ML-r²SCAN with HSE06 band edges gives Ti on Ta's site in SrGaTaO5 (space group C2/c) (in the growth that favours it most) (remark: further charges may be stable) a ΔEf(q = +1) with the Fermi energy at the VBM of 0.76 eV.